Rough figures, taken from calculations and perturbed at random

When F on O's site next to interstitial H in cubic Sc2O3 [Ia-3] is calculated with approximate HSE06, the (2−/1−) defect level above the top of the valence band is 5.67 eV.

When a vacancy of C next to a vacancy of Si in 4H-SiC [P63mc] is calculated with approximate HSE06, the (2−/1−) defect level above the top of the valence band is 2.17 eV.

We ran approximate HSE06 on the point defect H_i in indium phosphide and found that its (1−/1+) defect level above the top of the valence band is 0.87 eV.

We ran approximate HSE06 on the C_O–La_Zr center in ordered Hf0.5Zr0.5O2 [Pc] (ordered alloy structure) and found that its (0/1+) defect level above the top of the valence band is 3.24 eV.

We ran approximate HSE06 on the Hf_Si–N_O center in alpha-quartz silica [P3221] (remark: Hf_Si–N_O(+3) may not be converged) and found that its (2+/3+) defect level above the top of the valence band is 0.57 eV.

We ran approximate HSE06 on Si on As's site next to a vacancy of As in cubic BAs [F-43m] (remark: Si_As–v_As(0) can rearrange into a lower defect; Si_As–v_As(-1) can rearrange into a lower defect) and found that its (1−/0) defect level above the top of the valence band is 1.2 eV.

We ran approximate HSE06 on the point defect P_Si in zircon-type ZrSiO4 (remark: some electrons of P_Si(-3) may be the host's own) and found that its (3−/1−) defect level above the top of the valence band is 5.73 eV.

We ran approximate HSE06 on the V_Te–V_Zn center in zinc telluride and found that its (2−/0) defect level above the top of the valence band is 1.16 eV.

When the Al_Si–N_Si center in silicon is calculated with approximate HSE06, the (1−/0) defect level above the top of the valence band is 0.83 eV.

When the F_N–V_Ga center in gallium nitride is calculated with approximate HSE06, the (0/1+) defect level above the top of the valence band is 1.3 eV.

We ran approximate HSE06 on Ca on La's site in rhombohedral LaAlO3 [R-3c] and found that its (1−/0) defect level above the top of the valence band is 0.33 eV.

When Y vacancy in cubic Y2O3 [Ia-3] is calculated with approximate HSE06, the (3−/0) defect level above the top of the valence band is 2.25 eV.

We ran approximate HSE06 on the Zn_In–F_i center in bixbyite indium oxide (remark: Zn_In–F_i(+1) can rearrange into a lower defect; Zn_In–F_i(0) can rearrange into a lower defect; the host may rearrange around Zn_In–F_i(0); Zn_In–F_i can rearrange into a lower defect) and found that its (0/1+) defect level above the top of the valence band is 0.86 eV.

We ran approximate HSE06 on the point defect N_O in cuprite cuprous oxide and found that its (1−/0) defect level above the top of the valence band is 0.28 eV.

We ran approximate HSE06 on Re on W's site next to a vacancy of S in 2H-WS2 [P63/mmc] and found that its (1−/0) defect level above the top of the valence band is 1.16 eV.

When Ca on Al's site next to interstitial Cu in α-Al2O3 [R-3c] is calculated with approximate HSE06 (remark: the host may rearrange around Ca_Al–Cu_i(-2)), the (2−/0) defect level above the top of the valence band is 7.72 eV.